Surrogate-model predictions

| formula | case | method | result |
|---|---|---|---|
| 4H-SiC | defect pair of Sc at the Si position and Cl at an interstitial site | surrogate HSE06 | pairing energy (neutral pair from neutral constituents, isolated defects minus complex) 3.77 eV |
| monoclinic HfO$_2$ | defect pair of C at the O position and vanadium at an interstitial site | estimated HSE06 | pairing energy (C$_{O}^{2-}$ + vanadium$_{i}^{0}$ ⇌ (C$_{O}$–vanadium$_{i}$)$^{2-}$, isolated defects minus complex) 0.73 eV |